Estimates, from a fitted model

# ML-estimated refractive index; ML-estimated Debye temperature Θ_D [kelvin]; ML-estimated heat conductivity [W/(cm K)]
Al0.67Ga0.33N [P63mc]: 2.17 797 0.317
Cl4CuH4Na2O2: 1.63 268 0.0132
iron iodide (FeI3): 2.65 120 0.0111
F6H8N2Sn: 1.44 330 0.0195
B11H7O22Sr2: 1.58 461 0.0222
Mn0.98Fe0.01Sn0.97Sc0.04B1.9La0.1O6: 1.84 550 0.064
O6Pb2S2Se: 2.10 223 0.0102
H2O7SrTc2: 2.00 313 0.0202
Be3Fe4Ge3TeO12: 1.93 452 0.0404
CaCl2O6: 1.54 292 0.0221
CaH4O6Se: 1.56 357 0.0137
AsO4RbZn: 1.61 284 0.0207
TlInH2S3: 2.31 160 0.0072
calcium strontium lead fluoride (CaSrPbF6): 1.58 316 0.0132
Cl3H4MgP: 1.68 253 0.0163
yttrium aluminum oxide (Y1.85Al0.15O3): 1.90 506 0.057
silver nickel fluoride (Ag2NiF4): 1.70 239 0.0123
Cl12Pr2Rb2Te: 1.80 168 0.00414
ZnN: 2.74 447 0.082
Zn2SeO4: 1.82 306 0.0178
cerium manganese oxide (CeMnO3): 2.59 429 0.0344
Li3N11P6: 1.98 789 0.133
LiFeP0.9V0.1HO5: 1.84 535 0.0372
In2O2Se2Zn: 2.46 247 0.0347